Calculated results with some random noise added

* α-Al2O3, Cl on O's site next to a vacancy of O: approximate HSE06 (remark: the host may rearrange around Cl_O–v_O(-1)) depth of the 0/-1 level below the CBM 1.91 eV